These calculated values have been blurred a little, so none is exact

{"compound": "o-HfO₂", "space_group": "Pca2₁", "system": "Al–Mg defect pair (Al(Hf)–Mg(Hf))", "method": "approximate hybrid DFT (HSE06)", "remark": "the host may rearrange around Al_Hf–Mg_Hf(0); the host may rearrange around Mg_Hf(0)", "pair binding energy (neutral pair from neutral constituents, positive if bound) [eV]": 1.64}